Estimates, from a fitted model

For each compound: ML-estimated melting temperature [K]; ML-estimated atomic volume [Å³/atom]
ScIr0.98Pd0.02, 2300, 16.4
Ni(TcO4)2, 1000, 14.6
Pm-3m SnLu, 1800, 25
Br3N, 250, 30
KI2, 560, 44
CrAs2, 1300, 16.1
NiPW, 1700, 12.3
K6LaAgSe5, 1200, 33
NaGdPCl9, 540, 27
La2Ag3Sn5, 1200, 25
Be2Mo3, 2100, 12.5
Pd3Sb2S2, 990, 19.5
MgNSbSr2, 1600, 24
EuGa3Pt3, 1400, 18.1
SF2, 240, 17.0
Te2Rh3Pb2, 1100, 21
La2Sn, 1800, 33
NaCPO, 720, 17.9